Formula & Space group & Method & Refractive index at 589 nm (across c) \\
\hline
BaSr$_2$Y$_6$O$_{12}$ & P-6 & ML-r²SCAN shifted to the HSE06 gap & 1.95 \\